Estimates for ideal, clean interfaces

[estimated r²SCAN+rVV10] SrPd2(111) grown on WC(10-10): work of separation = 2.69 J/m2
[estimated r²SCAN+rVV10] SrGa4(103) grown on SrZn2As2(10-11) (remark: this method failed a lab check: work of separation): work of separation = 1.02 J/m2